Surrogate-model predictions

{"formula": "rock-salt MgO", "case": "Mn_Mg-Ti_Mg pair", "xc": "ML-estimated HSE06", "remark": "shallow levels aren't counted", "ε(0/-1) − E_V [eV]": 5.71}
{"formula": "bixbyite In2O3", "sg": "Ia-3", "case": "nearest-neighbor pair of sodium substituting for indium and a Ge_In substitution", "xc": "ML-predicted HSE06", "remark": "shallow levels aren't counted", "location of ε(0/-1) above the valence band edge [eV]": 0.82}
{"formula": "α-Al2O3", "case": "+3 state of the Ta interstitial", "xc": "ML-estimated HSE06", "rate-limiting migration barrier [eV]": 3.33}
{"formula": "α-BeO", "case": "single Be vacancy and Li on the Be sublattice side by side", "xc": "ML-predicted HSE06", "remark": "shallow levels aren't counted", "transition level below conduction band (+1/0) [eV]": 8.87}
{"formula": "BN", "sg": "F-43m", "case": "complex of C replacing a B atom and substitutional Cd on the B sublattice", "xc": "ML-estimated HSE06", "binding energy (positive if they attract) (C_B(-1) + Cd_B(-1) → C_B–Cd_B(-2)) [eV]": 0.42}
{"formula": "Hf0.5Zr0.5O2 in hafnia's polar orthorhombic form, with Hf and Zr in alternate (001) planes", "case": "S substituting for O directly beside Ca at a site normally held by Zr", "xc": "estimated HSE06", "binding energy for Ca_Zr(0) + S_O(+6) → Ca_Zr–S_O(+6) [eV]": 2.21}
{"formula": "rutile SnO2", "sg": "P42/mnm", "case": "aluminum on the tin site paired with tungsten in place of one tin atom", "xc": "ML-HSE06", "charge-conserving binding energy for Al_Sn(-1) + W_Sn(+1) → Al_Sn–W_Sn(0) [eV]": 0.56}
{"formula": "diamond cubic Si", "sg": "Fd-3m", "case": "nearest-neighbor pair of an extra, interstitial nickel atom and an extra, interstitial carbon atom", "xc": "surrogate HSE06", "remark": "shallow levels aren't counted", "+1/0 level, VBM-referenced [eV]": 0.18}
{"formula": "α-quartz SiO2", "sg": "P3221", "case": "interstitial Cr directly beside S at a site normally held by O", "xc": "estimated HSE06", "binding energy of the pair in charge state +1 [eV]": 0.3}
{"formula": "cubic Y2O3", "sg": "Ia-3", "case": "substitutional Nb on the Y site next to one Mn atom in an interstitial position", "xc": "ML-estimated HSE06", "remark": "shallow levels aren't counted", "+2/+1 level relative to the VBM [eV]": 3.37}
{"formula": "4H-SiC", "case": "vanadium atom occupying a silicon lattice site neighboring a gallium atom occupying a carbon lattice site", "xc": "ML-estimated hybrid DFT (HSE06)", "pairing energy (Ga_C′ + vanadium_Si× ⇌ (Ga_C-vanadium_Si)′, > 0 is attractive) [eV]": 0.67}
{"formula": "polar orthorhombic HfO2", "sg": "Pca21", "case": "complex of substitutional Lu on the Hf sublattice and an Y atom occupying a Hf site", "xc": "surrogate HSE06", "binding energy (positive if they attract) (Fermi level at the host's own trapped hole's level) [eV]": 0.7}